crystal; space group; functional; result
monoclinic TiAlMoW; #6; ML-r²SCAN; mean ε2 over 800–2500 nm (interband only, no Drude term) 40.1
monoclinic ZnBi₂S₅; #14; ML-r2SCAN shifted to the HSE06 gap; real part of the complex refractive index at 589 nm 3.62
orthorhombic Co₆Rh₂Au; #71; ML-r²SCAN; imaginary part of the interband dielectric function at 1.25 eV 38.6
orthorhombic Sr₅Au₂Ni; #69; ML-r2SCAN+rVV10; reflectance R(λ_dip) 48.5 %
tetragonal Ni₃RhPt₁₂; #123; ML-r²SCAN; imaginary part of the interband dielectric function at 2 eV 24.5
trigonal Na₂BrF; #156; ML-r2SCAN shifted to the HSE06 gap; real part of the complex refractive index at 589 nm 1.56
monoclinic C₁₅H₁₂O₂; #4; ML-r2SCAN+rVV10; hole effective mass along the c axis 6.4 m₀
cubic Hf₃Al₃FeCo₂Ni₃; #216; ML-r²SCAN; Q_LSP (−ε′/ε″) at 633 nm 0.01
orthorhombic ZrGeRhPt; #47; ML-r²SCAN; volume per atom 16.2 Å3/atom
tetragonal AgCl; #141; ML-HSE; index of refraction 2.00
monoclinic SrCuGa; #12; ML-r²SCAN; imaginary part of the interband dielectric function at 3 eV 7.8
tetragonal RbBCl₄; #114; ML-r2SCAN shifted to the HSE06 gap + spin-orbit coupling; photon energy hν at the 10 per micron onset of direct absorption 7.66 eV